Estimates for ideal, clean interfaces

{"compound": "niobium phosphide (001) grown on OsAl₂(110)", "method": "estimated r2SCAN+rVV10", "remark": "this method failed a lab check: work of separation", "work of separation (WoS) [J m⁻²]": 4.3}
{"compound": "Pbam Ru5Si3(100) on Imm2 SrSi6N8(010)", "method": "estimated r2SCAN+rVV10", "remark": "this method failed a lab check: work of separation", "work of separation (WoS) [J m⁻²]": 2.7}
{"compound": "zirconium dodecaboride (100) grown on ZrW₂(110)", "method": "estimated r2SCAN+rVV10", "work of separation (WoS) [J m⁻²]": 5.6}
{"compound": "zirconium(101̄0) grown on indium monotelluride (100)", "method": "estimated r2SCAN+rVV10", "work of separation (WoS) [J m⁻²]": 2.4}
{"compound": "sodium(110) in contact with WSi-terminated pentatungsten trisilicide (110)", "method": "estimated r2SCAN+rVV10", "remark": "this method has passed no lab check, and failed one on pairs that react", "interfacial cleavage energy [J m⁻²]": 1.5}
{"compound": "silver thioarsenate (110) grown on dicalcium silicate (100)", "method": "estimated r2SCAN+rVV10", "work of separation (WoS) [J m⁻²]": 0.7}
{"compound": "Cmcm VB(111) on P42/mnm RuIn3(101)", "method": "estimated r2SCAN+rVV10", "remark": "this method failed a lab check: work of separation", "work of separation (WoS) [J m⁻²]": 2.8}
{"compound": "scandium monosilicide (111) grown on VIr₃(100)", "method": "estimated r2SCAN+rVV10", "work of separation (WoS) [J m⁻²]": 4.9}
{"compound": "Cu₂CdSiTe₄(110) grown on RbErS₂(101̄4)", "method": "estimated r2SCAN+rVV10", "work of separation (WoS) [J m⁻²]": 0.5}
{"compound": "NiSi₃P₄(102) grown on scandium niobate (110)", "method": "estimated r2SCAN+rVV10", "work of separation (WoS) [J m⁻²]": 1.2}
{"compound": "cerium(001) in contact with scandium diboride (101̄1)", "method": "estimated r2SCAN+rVV10", "remark": "this method has passed no lab check, and failed one on pairs that react", "interfacial cleavage energy [J m⁻²]": 2.5}
{"compound": "cadmium(0001) in contact with Ti-terminated Ti₂AlN(0001)", "method": "estimated r2SCAN+rVV10", "remark": "this method has passed no lab check, and failed one on pairs that react", "interfacial cleavage energy [J m⁻²]": 3}
{"compound": "YAg(110) grown on SrCaSn(100)", "method": "estimated r2SCAN+rVV10", "remark": "this method failed a lab check: work of separation", "work of separation (WoS) [J m⁻²]": 1.1}
{"compound": "BaPd(010) grown on silicon disulfide (010)", "method": "estimated r2SCAN+rVV10", "remark": "this method failed a lab check: work of separation", "work of separation (WoS) [J m⁻²]": 0.3}
{"compound": "LaMg₃(100) grown on Ti₅Te₄(110)", "method": "estimated r2SCAN+rVV10", "work of separation (WoS) [J m⁻²]": 1.2}
{"compound": "I4/m Nb21S8(100) on Cmcm SrSn(010)", "method": "estimated r2SCAN+rVV10", "work of separation (WoS) [J m⁻²]": 1.3}
{"compound": "sodium iodide (100) grown on SiC₂N₄(110)", "method": "estimated r2SCAN+rVV10", "work of separation (WoS) [J m⁻²]": 0.2}
{"compound": "YIr₂(111) grown on lead iodide (0001) [4H polytype]", "method": "estimated r2SCAN+rVV10", "remark": "this method failed a lab check: work of separation", "work of separation (WoS) [J m⁻²]": 1.2}
{"compound": "R-3m RbNdO2(0001) on P63/mmc MnTe(0001)", "method": "estimated r2SCAN+rVV10", "work of separation (WoS) [J m⁻²]": 0.4}
{"compound": "iron platinum (101) grown on pentavanadium trisilicide (100)", "method": "estimated r2SCAN+rVV10", "work of separation (WoS) [J m⁻²]": 4.4}
{"compound": "chromium(110) in contact with Ru-terminated ruthenium monosilicide (111)", "method": "estimated r2SCAN+rVV10", "remark": "this method has passed no lab check, and failed one on pairs that react", "interfacial cleavage energy [J m⁻²]": 4}
{"compound": "iridium(100) grown on SrGa₄O₇(100)", "method": "estimated r2SCAN+rVV10", "remark": "this method failed a lab check: work of separation", "work of separation (WoS) [J m⁻²]": 2.4}
{"compound": "I4/m Zr5Te4(100) on Fm-3m Cu(110)", "method": "estimated r2SCAN+rVV10", "work of separation (WoS) [J m⁻²]": 1.2}
{"compound": "PtSb(101̄0) grown on PtTe(0001)", "method": "estimated r2SCAN+rVV10", "work of separation (WoS) [J m⁻²]": 0.5}
{"compound": "Cmcm NbB(010) on Fm-3m PrH2(111)", "method": "estimated r2SCAN+rVV10", "work of separation (WoS) [J m⁻²]": 2.6}
{"compound": "P6/mmm SrPd5(0001) on P6/mmm ZrB2(10-11)", "method": "estimated r2SCAN+rVV10", "work of separation (WoS) [J m⁻²]": 4}
{"compound": "R-3 Ba2BiSbO6(11-20) on R-3m CuAlO2(01-12)", "method": "estimated r2SCAN+rVV10", "work of separation (WoS) [J m⁻²]": 0.9}
{"compound": "SrGd₂O₄(001) grown on Ba₂BiSbO₆(112̄0)", "method": "estimated r2SCAN+rVV10", "work of separation (WoS) [J m⁻²]": 1.2}
{"compound": "aluminum(111) in contact with lanthanum scandate (100)", "method": "estimated r2SCAN+rVV10", "remark": "this method failed a lab check: a work of adhesion's change between two substrates", "interfacial cleavage energy [J m⁻²]": 1.3}
{"compound": "TiAl(101) on Ta2B(101) (CuAl2 structure)", "method": "estimated r2SCAN+rVV10", "remark": "this method has passed no lab check, and failed one on pairs that react", "interfacial cleavage energy [J m⁻²]": 3.9}
{"compound": "Pm-3m ScPd3(111) on Amm2 BaTiO3(100)", "method": "estimated r2SCAN+rVV10", "remark": "this method failed a lab check: work of separation", "work of separation (WoS) [J m⁻²]": 1.8}
{"compound": "niobium ditelluride (201̄) grown on AuZn(100)", "method": "estimated r2SCAN+rVV10", "work of separation (WoS) [J m⁻²]": 1.2}